These calculated values have been blurred a little, so none is exact.

The entry for the SrₓPb₁₋ₓSnO₃ (x = 0.5)–Sr₀.₅Ca₀.₅Hf₀.₂₅Ti₀.₇₅O₃ heterointerface (substrate: NdScO₃(001)) (remark: this method failed a lab check: barrier for electrons) records the approximate dielectric-dependent hybrid + spin-orbit coupling CBO (Sr₀.₅Ca₀.₅Hf₀.₂₅Ti₀.₇₅O₃ relative to Sr₀.₅Pb₀.₅SnO₃) as 0.1 eV.
If approximate r2SCAN+rVV10 with HSE06 band edges is used for a Cu₂ZnSiTe₄(001)/RbDyO₂(0001) heterostructure (remark: 4f levels left out), the resulting CBO (Cu₂ZnSiTe₄ relative to RbDyO₂) is -4.5 eV.
Applied to substitutional Al on the Ga or In site at the In₀.₂₅Ga₀.₇₅N/GaN(0001) heterointerface (0.71×10¹⁴ per cm²), approximate r2SCAN gives the dopant energy at the interface relative to that in bulk GaN as -0.07 eV.
According to approximate r2SCAN, the energy change on moving the impurity from bulk silicon to the interface for an interfacial B_Ge or B_Si defect in the Si₀.₅Ge₀.₅/Si(110) heterostructure (0.6×10¹⁴ per cm²) (remark: the alloy is an ordered stand-in) equals -0.14 eV.
Modelling a pair made of La replacing Zr and H in an interstitial position (La_Zr–Hᵢ) in ZrSiO₄ (zirconium orthosilicate) (I4₁/amd, #141) with approximate PBE0, one finds that the charge-state transition level (-2/0) referenced to the VBM is 5.2 eV.
With approximate HSE06, the metastable charge-state transition level (-1/0) referenced to the VBM for a pair made of Ca replacing Hf and Si replacing Hf (Ca_Hf–Si_Hf) in monoclinic hafnium dioxide (remark: the host may rearrange around Ca_Hf–Si_Hf(0)) is 2.10 eV.
Note on Cr migration by the vacancy mechanism in Ru (P63/mmc, hcp, on Ru's site, paired with a vacancy of Ru): monovacancy formation energy with approximate r2SCAN is about 2.71 eV.
Going by approximate HSE06, the E(impurity in Si₀.₅Ge₀.₅) − E(impurity in Si) for Cl as an interstitial at the interface of Si0.5Ge0.5 on Si(001) (1.69×10¹⁴ per cm²) (remark: the alloy is an ordered stand-in) should be about -0.1 eV.
Method: approximate r2SCAN; property: binding energy of the complex for (Nb_Zr-Hᵢ)⁺² from Nb_Zr⁺¹ + Hᵢ⁺¹ (isolated defects minus complex); structure: Nb on Zr's site next to interstitial H in monoclinic ZrO2 (P21/c); value: about -0.01 eV.
Approximate HSE06 puts the metastable charge-state transition level (0/+1) referenced to the VBM for a pair made of Si replacing Hf and H in an interstitial position (Si_Hf–Hᵢ) in HfO₂ (hafnium dioxide) (Pca2₁, #29) at 5.57 eV.
System: Sb on Sn's site next to Zn on Sn's site in rutile SnO2 (P42/mnm); functional: approximate HSE06; charge-state transition level (0/+1) referenced to the VBM: about 0.7 eV.
Approximate HSE06 predicts the E_mig for 3D diffusion for Ag hopping between interstitial positions in ZnSe (zinc(II) selenide) (F4̄3m, #216, zinc-blende, charge state +1) to be 0.04 eV.
Approximate r2SCAN predicts the migration barrier E_m in the [1 2 1̄] direction for Fe hopping between interstitial positions in LaAlO₃ (lanthanum aluminum oxide) (R3̄c, #167, rhombohedral, charge state +3, unpaired electrons: 3) to be 2.0 eV.
The E_mig for 3D diffusion for H migration by the interstitial mechanism in GaSb (F-43m, zinc-blende, charge +1), according to approximate r2SCAN, is about 0.85 eV.
The value we adopt for the approximate r2SCAN activation energy for diffusion of Mo-vacancy-assisted migration of Mo-site Si in Mo (molybdenum) (Im3̄m, #229, bcc) is about 3.88 eV.
Our approximate r2SCAN estimate of the rigid work of separation for CrPt on SiO₂ (remark: a learned potential made the glass) is about 0.66 J/m^2.
